Values estimated by a neural network for known or invented materials (not calculations)

We ran ML-r2SCAN+rVV10 with HSE06 band edges on Fdd2 Ba3P4(110) on I4/mcm Ba3SiO5(110) and found that its VBM of Ba₃P₄ relative to Ba₃SiO₅ is 2.08 eV.
We ran ML-r2SCAN+rVV10 with HSE06 band edges on BaAu₂P₄(001) on top of SrZn₂As₂(0001) and found that its VBM of BaAu₂P₄ relative to SrZn₂As₂ is -0.35 eV.
We ran ML-r2SCAN+rVV10 with HSE06 band edges on TiO₂(110) (P4₂/mnm) on top of Mg₃BN₃(101̄2) and found that its VBM of TiO₂ relative to Mg₃BN₃ is -1.78 eV.
When Sr₃GaN₃(0001) on top of AgInO₂(011̄2) is calculated with ML-r2SCAN+rVV10 with HSE06 band edges, the VBM of Sr₃GaN₃ relative to AgInO₂ is 0.56 eV.
We ran ML-r2SCAN+rVV10 with HSE06 band edges on I-42d AgAlTe2(101) on Fm-3m ZrO2(111), fit 2 and found that its VBM of AgAlTe₂ relative to ZrO₂ is 3.32 eV.
When Ge(100) on top of Ag₂BaGeS₄(001) is calculated with ML-r2SCAN+rVV10 with HSE06 band edges, the VBM of Ge relative to Ag₂BaGeS₄ is 1.05 eV.
When Ca₃PN(110) on top of TlBiS₂(101̄1) is calculated with ML-r2SCAN+rVV10 with HSE06 band edges, the VBM of Ca₃PN relative to TlBiS₂ is 0.70 eV.
When Rb₂Se(111) on top of SrBiO₃(011) is calculated with ML-r2SCAN+rVV10 with HSE06 band edges, the VBM of Rb₂Se relative to SrBiO₃ is -0.42 eV.
When Fm-3m LaP(100) on R-3m Sb2Te3(0001) is calculated with ML-r2SCAN+rVV10 with HSE06 band edges, the VBM of LaP relative to Sb₂Te₃ is 0.35 eV.
When TlAsS₂(001) on top of Bi₂GeTe₄(0001) is calculated with ML-r2SCAN+rVV10 with HSE06 band edges, the VBM of TlAsS₂ relative to Bi₂GeTe₄ is -0.35 eV.
We ran ML-r2SCAN+rVV10 with HSE06 band edges on SnO₂(110) on top of CsS(101) and found that its VBM of SnO₂ relative to CsS is -2.64 eV.
When BaNiO₃(112̄0) on top of YF₃(010) is calculated with ML-r2SCAN+rVV10 with HSE06 band edges, the VBM of BaNiO₃ relative to YF₃ is 2.76 eV.